Estimated by a model fitted to DFT

1. 4H-silicon carbide in P6₃mc, No. 186, defect pair of interstitial vanadium and Sc incorporated on the Si sublattice: surrogate HSE06 hybrid DFT E_bind (positive if bound) for neutral defects 3.01 eV
2. alpha-aluminium oxide in R3̄c, No. 167, defect pair of interstitial Li and Fe incorporated on the Al sublattice: surrogate HSE06 hybrid DFT (remark: shallow levels aren't counted) E(3+/2+) - E_VBM 0.08 eV
3. h-boron nitride, defect pair of Na incorporated on the B sublattice and In incorporated on the B sublattice: ML-estimated HSE06 hybrid DFT E_bind (positive if bound) for Fermi energy at the valence band edge 1.91 eV
4. orthorhombic hafnium dioxide in Pca2₁, No. 29, defect pair of interstitial C and B incorporated on the Hf sublattice: estimated HSE06 hybrid DFT (remark: shallow levels aren't counted) E(4-/5-) - E_VBM 5.73 eV
5. hafnon (hafnium orthosilicate), defect pair of Se incorporated on the O sublattice and Na incorporated on the Hf sublattice: surrogate HSE06 hybrid DFT E_bind (positive if bound) for Na_Hf[3-] + Se_O[+] -> (Na_Hf-Se_O)[2-] 2.03 eV
6. zircon-type ZrSiO₄ in I4₁/amd, No. 141, Br–vacancy pair moving on the O sublattice, q=-1: ML-predicted r2SCAN meta-GGA migration barrier 4.1 eV
7. α-gallium(III) nitride, defect pair of interstitial Cu and As incorporated on the N sublattice: estimated HSE06 hybrid DFT E_bind (positive if bound) for As_N[0] + Cuᵢ[+] -> (As_N-Cuᵢ)[+] 0.33 eV
8. zinc-blende gallium antimonide in F4̄3m, No. 216, Zr–vacancy pair moving on the Ga sublattice, q=-1: ML-predicted r2SCAN meta-GGA migration barrier 1.82 eV
9. monoclinic zirconium oxide, defect pair of In incorporated on the Zr sublattice and Ge incorporated on the Zr sublattice: ML-estimated HSE06 hybrid DFT (remark: shallow levels aren't counted) E_CBM - E(2+/+) 4.95 eV
10. diamond-cubic germanium in Fd3̄m, No. 227, interstitial Fe diffusion, q=+2: ML-predicted HSE06 hybrid DFT migration barrier 0.52 eV
11. CaF2 in Fm-3m, As on Ca's site next to Y on Ca's site: ML-estimated HSE06 hybrid DFT E_bind (positive if bound) for As_Ca[+] + Y_Ca[+] -> (As_Ca-Y_Ca)[2+] -0.12 eV
12. α-quartz germanium oxide in P3₁21, No. 152, defect pair of interstitial Ni and P incorporated on the O sublattice: estimated HSE06 hybrid DFT E_bind (positive if bound) for P_O[+] + Niᵢ[+] -> (P_O-Niᵢ)[2+] 0.63 eV
13. tetragonal SrTiO3 in I4/mcm, Ca on Sr's site next to La on Sr's site: ML-HSE06 hybrid DFT E_bind (positive if bound) for Fermi energy at the conduction band edge -0.18 eV
14. α-stannous oxide in P4/nmm, No. 129, defect pair of Na incorporated on the Sn sublattice and Mn incorporated on the Sn sublattice: ML-estimated HSE06 hybrid DFT E_bind (positive if bound) for neutral defects 0.6 eV
15. wurtzite zinc(II) oxide in P6₃mc, No. 186, defect pair of La incorporated on the Zn sublattice and Ge incorporated on the Zn sublattice: surrogate HSE06 hybrid DFT E_bind (positive if bound) for neutral defects 0.2 eV
16. rutile titania, defect pair of interstitial F and interstitial C: ML-predicted HSE06 hybrid DFT E_bind (positive if bound) for neutral defects 2.38 eV
17. 2H-molybdenum(IV) sulfide in P6₃/mmc, No. 194, defect pair of interstitial Fe and P incorporated on the S sublattice: ML-predicted HSE06 hybrid DFT (remark: shallow levels aren't counted) E(+/0) - E_VBM 0.96 eV
18. diamond cubic silicon, defect pair of P on a lattice site and Ga on a lattice site: ML-predicted HSE06 hybrid DFT E_bind (positive if bound) for Ga_Si[-] + P_Si[+] -> (Ga_Si-P_Si)[0] 0.78 eV
19. zinc-blende ZnSe in F4̄3m, No. 216, Fe–vacancy pair moving on the Zn sublattice, q=-1: ML-predicted HSE06 hybrid DFT migration barrier 1.36 eV
20. wurtzite BeO in P63mc, Mg on Be's site next to S on O's site: estimated HSE06 hybrid DFT E_bind (positive if bound) for neutral defects 0.09 eV
21. cubic magnesia in Fm3̄m, No. 225, defect pair of Re incorporated on the Mg sublattice and Al incorporated on the Mg sublattice: ML-estimated HSE06 hybrid DFT (remark: shallow levels aren't counted) E_CBM - E(2+/+) 2.08 eV
22. hexagonal La2O3 in P-3m1, Zn on La's site next to interstitial O: estimated HSE06 hybrid DFT (remark: shallow levels aren't counted) E(-/3-) - E_VBM 2.27 eV
23. monoclinic HZO in Pc, No. 7, defect pair of Se incorporated on the O sublattice and C incorporated on the Hf sublattice, long-range-ordered alloy: estimated HSE06 hybrid DFT (remark: shallow levels aren't counted) E(0/2-) - E_VBM 4.46 eV
24. C in Fd-3m, Mg on C's site next to interstitial Ni: estimated HSE06 hybrid DFT E_bind (positive if bound) for Mg_C[-] + Niᵢ[0] -> (Mg_C-Niᵢ)[-] 3.52 eV